Surrogate-model predictions

Compound  Symmetry  Case  Functional  Remark  Result
zinc-blende GaP  F-43m  Se_P-Mn_i complex  estimated HSE06  shallow levels aren't counted  (+2/+1) double donor level above the valence band 0.82 eV
wurtzite AlN  -  Ga_N-Hf_Al complex  surrogate HSE06  shallow levels aren't counted  (+3/+2) triple donor level above the valence band 0.97 eV